# Learned estimates of DFT results

Calculations on a-(SiO2)0.621(La2O3)0.149(MgO)0.23 with ML-r2SCAN+rVV10 (remark: a learned potential made the glass) yield an energy of formation ΔEf of -3.2 eV/atom.
Calculations on the (101) surface of KPtVO4 (C2/m) with ML-r2SCAN meta-GGA yield an IP of 4.7 eV.
Calculations on orthorhombic Cs2CuO3 (Cmcm, #63) with ML-r2SCAN meta-GGA yield a modulus of rigidity (G) of 11 GPa.
Calculations on trigonal CaInNpCl6 (P-31c, #163) with ML-HSE06 hybrid DFT yield an electronic dielectric constant of 3.0.
With ML-r2SCAN meta-GGA, we obtain for (Rb,Y)Ox-inserted amorphous SiO2/HfO2 (inserted cations: 50% Rb, 50% Y) (remark: a learned potential made the glass; this method failed a lab check; the HfO2 is largely crystalline) a Vth change of -1.26 V.
With ML-HSE06 hybrid DFT, we obtain for orthorhombic SrCaMn2Ni2O6 (Pmmn, #59) an electronic dielectric constant of 4.5.
Calculations on orthorhombic BaIrH5 (Pna21, #33) (temperature: 300) with ML-r2SCAN meta-GGA yield an average lattice thermal conductivity κL at 300 K without isotope scattering (Boltzmann transport equation, r2SCAN) of 2.6 W m-1 K-1.
Calculations on the (0001) facet of trigonal Cr2GeO5 (P312, #149) with ML-r2SCAN+U yield an IP of 5.8 eV.
Calculations on AlAs/Hg0.5625Zn0.4375S, (001) orientation, at the in-plane lattice constant of GaAs with ML-HSE06+SOC (remark: this method failed a lab check) yield a valence band step from Hg0.5625Zn0.4375S to AlAs of 0.5 eV.
Calculations on NbCuNO2F9 (P21/c) with ML-r2SCAN meta-GGA yield a predicted band gap Eg of 1.6 eV.
With ML-r2SCAN meta-GGA, we obtain for the (0 1 0) facet of orthorhombic MgCu2O3(O2) (Cmcm, #63) a work function Φ of 5.8 eV.
With ML-r2SCAN meta-GGA, we obtain for tetragonal CaHgTi2O6 (I4/mmm, #139) a compression modulus of 179 GPa.
With ML-r2SCAN meta-GGA, we obtain for an amorphous SiO2–HfO2 dielectric stack whose Nd–Ca–O interlayer contains 3.6×10¹⁴ cations per square centimetre (50% Nd and 50% Ca) (remark: a learned potential made the glass; this method failed a lab check; the HfO2 is largely crystalline) a Vth change of -0.77 V.
Calculations on tetragonal CuAl3As2S2 (P-4m2, #115) with ML-r2SCAN meta-GGA (remark: without LO-TO splitting) yield a highest Γ-point phonon frequency of 442 cm-1.
With an ML model of the study of adsorption in HSE06+D4 (starting from r2SCAN's structures), we obtain for the (0001) facet of trigonal Mg2BaZn3P4 (P-3m1, #164) an adsorption energy E_ads of CO calculated using HSE06 with the D4 dispersion correction of -0.5 eV.
With ML-r2SCAN meta-GGA, we obtain for hexagonal K2Zn2AsP (P-6m2, #187) (remark: without LO-TO splitting) a highest Γ-point phonon frequency of 289 cm-1.
Calculations on KTa0.25Sb0.75O3/AgNbO3, (001) orientation, at the in-plane lattice constant of CaSnO3 with an ML model of a dielectric-dependent hybrid+SOC (remark: this method failed a lab check) yield a valence band step from AgNbO3 to KTa0.25Sb0.75O3 of -1.4 eV.
With ML-r2SCAN meta-GGA, we obtain for cubic Ti3InC (Pm-3m, #221) a predicted band gap Eg of 0.0 eV.
With ML-r2SCAN meta-GGA, we obtain for the neutral point defect V_Ni in orthorhombic Ni2Al (Pnma, #62) (Ni-rich chemical potentials) an E_form of 1.3 eV.
With ML-r2SCAN meta-GGA, we obtain for a film of La2Ni3 on CdSe(0001) an interfacial energy of -2.1 J/m^2.
With ML-r2SCAN+rVV10, we obtain for a-(ZrO2)0.751(HfO2)0.19(Al2O3)0.032(K2O)0.026 (remark: a learned potential made the glass) an energy of formation ΔEf of -3.6 eV/atom.
Calculations on the neutral point defect V_Ru in hexagonal CdIrRu11Pb4O5 (P-6, #174) (Ru-rich chemical potentials) with ML-r2SCAN meta-GGA yield an E_form of 0.0 eV.
Calculations on a-(La2O3)0.46(In2O3)0.36(Ta2O5)0.18 with ML-r2SCAN meta-GGA (remark: a learned potential made the glass) yield a static dielectric constant of 22.
With an ML model of the study of a defect (r2SCAN, against HSE06's band edges), we obtain for the point defect Cu_i in monoclinic Ca2Hf3O8 (C2/m, #12) (remark: further charges may be stable) a defect formation energy at mid-gap under the most favorable growth conditions of 1.5 eV.
Calculations on the (0 0 1) facet of tetragonal AlTeS3N (P41, #76) with ML-r2SCAN meta-GGA yield a specific surface energy of 0.1 J/m^2.
Calculations on amorphous SiO2/HfO2 with an oxide layer of 75% Sc and 25% Sr with ML-r2SCAN meta-GGA (remark: a learned potential made the glass; this method failed a lab check; the HfO2 is largely crystalline) yield a Vth change of -0.45 V.
With ML-r2SCAN meta-GGA, we obtain for CsScMo2O8 (P-3m1) (at 300 K) an isotopically pure κph of 1.3 W m-1 K-1.
With ML-DD-RSH-CAM, we obtain for the point defect V_O in monoclinic C8H12Cl2O4 (P21/c, #14) (remark: further charges may be stable) an acceptor ionization energy (−/0) of 6.7 eV.
With ML-r2SCAN meta-GGA, we obtain for orthorhombic Mn3NbAlC2S (Pccm, #49) an E_f of -0.4 eV/atom.
Calculations on monoclinic La2Ga8Ag5Rh (Pm, #6) with ML-r2SCAN meta-GGA yield an E_f of -0.4 eV/atom.
With ML-r2SCAN meta-GGA, we obtain for amorphous Mo76B14P10 (remark: a learned potential made the glass; the modulus is about 15% above a fully relaxed glass's) a tensile modulus of 204 GPa.
Calculations on monoclinic BT2 (C2/m, #12) with ML-r2SCAN meta-GGA yield an orientation-averaged linear expansion coefficient α(300 K) of 10 10⁻⁶/K.